Values estimated by a neural network for real and hypothetical materials (not first-principles results).

| Crystal | Space group | Functional | Interband imaginary permittivity ε″ at 1 eV |
|---|---|---|---|
| CuRhIrSe4 | Imma | ML-r²SCAN | 8.2 |
| Pd8Ge2As | C2/m | ML-r²SCAN | 28.5 |
| Sr2Pt5Cu2Zn | P4/mbm | ML-r²SCAN | 30.9 |
| Y4Cu18Te5H12AuS13 | P-1 | ML-r2SCAN+rVV10 | 5.22 |
| La2PdAl3 | P6_3/mmc | ML-r²SCAN | 38.3 |
| Sc2CoIr5B2 | P4/mbm | ML-r²SCAN | 23.0 |
| W4Pd5Cu | Pmmm | ML-r²SCAN | 47.2 |
| Zr3Ir8B6 | Fmmm | ML-r²SCAN | 25.7 |